These calculated values have been blurred a little, so none is exact

approximate HSE gives Al on Si's site in α-quartz SiO2 (P3221) a transition level above valence band (0/-1) of 1.14 eV. approximate HSE predicts that La on Hf's site next to Zr on Hf's site in HfO2 (Pca21) (remark: the host may rearrange around La_Hf–Zr_Hf(+1); the host may rearrange around La_Hf–Zr_Hf(+2)) has a transition level above valence band (+2/+1) of 0.99 eV. approximate HSE predicts that lanthanum incorporated on the zirconium sublattice paired with titanium incorporated on the hafnium sublattice in ZrHfO4 (Pc, monoclinic) (ordered arrangement of the alloy atoms) has a transition level above valence band (-1/-2) of 4.41 eV. approximate HSE gives carbon incorporated on the aluminum sublattice paired with zirconium incorporated on the aluminum sublattice in sapphire (Al2O3) (remark: C_Al–Zr_Al(-3) has rearranged away from the named sites; the host may rearrange around C_Al–Zr_Al(-3); C_Al–Zr_Al(-4) has rearranged away from the named sites; the host may rearrange around C_Al–Zr_Al(-4)) a transition level above valence band (-3/-4) of 6.21 eV.